Estimated by a model fitted to DFT

Formula & Case & Theory & Result \\
\hline
4H-carborundum & $\mathrm{Bi_{Si}}$–$\mathrm{Te_{Si}}$ complex & ML-predicted HSE06 hybrid DFT & pairing energy for $\mathrm{Bi_{Si}}^{-}$ + $\mathrm{Te_{Si}}^{+}$ -> ($\mathrm{Bi_{Si}}$–$\mathrm{Te_{Si}}$)$^{0}$ (energy cost of separating the pair) 0.6 eV \\
m-hafnium(IV) oxide & $\mathrm{Cd_{Hf}}$–$\mathrm{N_{i}}$ complex & ML-HSE06 hybrid DFT & pairing energy for neutral defects (energy cost of separating the pair) 4.09 eV \\